Surrogate-model predictions

We ran ML-estimated r2SCAN+rVV10 on a cubic ScAl3 (110)/cubic RbHgF3 (110) junction (remark: this method failed a lab check: work of separation) and found that its work of separation is 2.83 J/m².